Machine-learning estimates for possibly hypothetical materials (not simulated directly).

When Rb6Cd2CuBr6Cl9 (space group C2) is calculated with ML-r2SCAN with spin–orbit coupling, the r2SCAN gap with the coupling is 0.55 eV.

When OSi2 (space group I41/amd) is calculated with ML-DFT (r2SCAN), the rms Fermi velocity is 6.03 ×10⁵ m/s.

We ran ML-r2SCAN+U on HfZnNi3S3O16 (space group I41/a) (at 300 K) and found that its median lifetime (heat carriers) is 3.03 ps.

We ran ML-r2SCAN with HSE06 band edges on the ZrRu2/cadmium selenide (10-10) interface (remark: this method failed a lab check) and found that its hole barrier is 1.66 eV.